Properties predicted by machine learning for real and hypothetical materials (not first-principles results).

- HfCo₃Ga₂ [No. 65]: ML-r²SCAN cohesive energy with SOC 4.6 eV per atom
- (010) Cu(AuF₄)₂ surface [No. 12]: ML-r2SCAN+rVV10 predicted Eg,surf 0.9 eV
- YGaO3 [P-1], at 300 K: ML-r2SCAN+U upper cut-off frequency enclosing 50% of the integrated spectral thermal conductivity κ(ω) 52 cm^-1
- La₃Pt₂Ga₄ [No. 8]: ML-r²SCAN calculated density 8.9 g/cm^3